compound	symmetry	system	theory	remark	result
PdCuRh$_6$	C2/m	-	ML-r2SCAN	-	plasmonic quality factor −ε$_1$/ε$_2$ at 633 nm 1.1
Mg3Sc4Cr3In2O18	P-1	-	ML-r²SCAN+U	-	relative change in magnetic moment per unit volumetric strain, (dM/M)/(dV/V) 0.4
Si (110)–Zr$_3$In interface	-	-	ML-r²SCAN with HSE06 band edges	this method failed a lab check	p-SBH 0.8 eV
CdCa$_3$S$_4$	P$\bar{4}$3m	-	ML-r2SCAN	-	m$_h$* (DOS) 8 m_0
O6P2SrTi	#8	-	ML-r2SCAN	-	VB1–VB2 splitting 0.65 eV
Pd$_3$Sn$_4$Ag$_{11}$Sc$_2$	P2/m	-	ML-r2SCAN	-	DOS at E$_F$ 0.35 per eV per atom
Nd$_2$KCsTe$_2$Se$_2$	R3m	-	ML-r²SCAN+rVV10 and r²SCAN	-	total IR intensity 1598 km/mol
BiCoCa$_3$O$_6$	P$\bar{1}$	T/K = 300	ML-r²SCAN+U	-	lattice thermal conductivity at a crystallite size of 100 nm 1.8 W/m·K
Tl$_3$YRb$_4$Po$_2$Br$_{12}$	I4mm	-	ML-r²SCAN+rVV10	-	density ρ 4.8 g/cc
CrGaMgO$_4$	Imma	-	ML-r²SCAN+U and HSE06	-	wavenumber of the most intense infrared band 453 cm^-1
double perovskite ZnCa$_2$TeO$_6$	-	-	ML-r2SCAN	-	VB1–VB2 splitting 0.00 eV
ZnHgS2	P3m1	-	ML-r2SCAN	-	largest energy harvesting figure of merit e$_{31}$,f²/ε 2.5 GPa